Formula  Space group  Case  Theory  Remark  Result
C15H9Cl3F2O2  P1  -  ML-r2SCAN+rVV10  -  mean electron mass 6.9 electron masses
Ba9Zr8SnO27  P-31m  -  ML-r²SCAN  -  mean electron mass 0.85 electron masses
tetragonal Li2CuTaS4  P-42m  erbium substituting for lithium, growth conditions giving the lowest defect formation energy  ML-r2SCAN with HSE06 band edges  further charges may be stable  formation energy with Fermi level in mid gap 3.58 eV
monoclinic Na2TlMnF8  C2/m  -  ML-HSE06  -  electronic permittivity 2.21
tetragonal ScZn3In3  I4/mmm  -  ML-PBEsol  -  shear modulus 28.6 GPa
Mg3La deposited on GaN(000-1)  -  -  ML-r2SCAN with HSE06 band edges  this method failed a lab check  electron barrier 0.28 eV
RbKGeSeS2  C2/m  (10-1) surface  ML-r2SCAN+rVV10  -  ionization potential 4.74 eV
Pb(100) contact to ML Bi2Se3  -  -  ML-r2SCAN+rVV10  -  unrelaxed work of separation 0.41 J/m²
(010) monoclinic Si2NBr5 surface  P2_1/c  from the bulk band edges  ML-HSE06  -  ionization potential 7.62 eV
amorphous phosphorus bismuth oxynitride (Bi/(P+Bi) = 0.44, N/(N+O) = 0.48)  -  -  ML-r2SCAN+rVV10  a learned potential made the glass  density 5.75 g/cm³
SrSnO3/KSbO3 interface on a (001) Ba0.5Ca0.5TiO3 substrate  -  -  an ML model of a dielectric-dependent hybrid+SOC  this method failed a lab check  hole barrier from the first layer into the second -0.15 eV
monoclinic Nb2Al2GeSi  Pm  -  ML-r²SCAN  -  shear modulus 93 GPa
YRh deposited on InP(110)  -  -  ML-r2SCAN with HSE06 band edges  this method failed a lab check  electron barrier 0.15 eV
tetragonal Mn3Ga2  I4/mmm  -  ML-r2SCAN+rVV10  -  predicted band gap 0.00 eV
beta-Ca(BH4)2  P4_2/m  -  ML-r²SCAN  without LO-TO splitting  top optical phonon 2578 cm⁻¹
amorphous silicon magnesium oxynitride (Mg/(Si+Mg) = 0.47, N/(N+O) = 0.22)  -  -  ML-r²SCAN  a learned potential made the glass  formation energy -2.48 eV/atom
a-Si0.42Al0.33Zr0.25O1.84  -  -  ML-r2SCAN+rVV10  a learned potential made the glass  density 3.30 g/cm³
orthorhombic AgTbSe2  P2_12_12_1  at T = 300 K  ML-r²SCAN  -  isotopically pure lattice thermal conductivity 0.76 W/(m K)
CoAl(110) on C-terminated WC(0001) (tungsten carbide structure)  -  -  ML-r2SCAN+rVV10  this method failed a lab check  work of separation 5.74 J/m²
rhombohedral AlCrF6  R-3m  -  ML-r2SCAN+U  -  hole mass 10.6 m_e
a-S0.35Ge0.28In0.27Si0.1  -  -  ML-r2SCAN+rVV10  a learned potential made the glass  formation energy -0.27 eV/atom
a-In0.49Hf0.21Zn0.17Ga0.13O1.52  -  -  ML-r²SCAN  a learned potential made the glass  static dielectric constant 16.2
amorphous silicon strontium oxynitride (Sr/(Si+Sr) = 0.37, N/(N+O) = 0.18)  -  -  ML-r2SCAN with HSE06's shift  a learned potential made the glass; this method failed a lab check  predicted Tauc gap 5.33 eV
monoclinic NbVP2S6  C2  -  ML-r2SCAN+rVV10  -  mean lattice thermal conductivity with one isotope of each element at 300 K by the Boltzmann equation in r2SCAN 7.1 W/(m K)